Surrogate-model predictions

1. monoclinic HfO2 (P21/c), N on O's site next to interstitial N: estimated HSE06 hybrid DFT complex binding energy for N_O^{+2} + N_i^{+2} ⇌ (N_O-N_i)^{+4} (positive means attraction) 0.96 eV
2. sphalerite zinc telluride, K in an interstitial position paired with a Zn vacancy (K_i–V_Zn): ML-HSE06 hybrid DFT complex binding energy for neutral pair from neutral constituents (positive means attraction) 2.63 eV
3. sapphire (alumina), W incorporated on the Al sublattice paired with As incorporated on the Al sublattice (WAl–AsAl): ML-HSE06 hybrid DFT complex binding energy for As_Al^{+1} + W_Al^{+1} ⇌ (As_Al-W_Al)^{+2} (positive means attraction) 0.2 eV
4. quartz (silica) (P3221), Si self-interstitial paired with Zr incorporated on the Si sublattice (Si_i–Zr_Si): ML-predicted HSE06 hybrid DFT complex binding energy for Zr_Si^{0} + Si_i^{0} ⇌ (Zr_Si-Si_i)^{0} (positive means attraction) 0.98 eV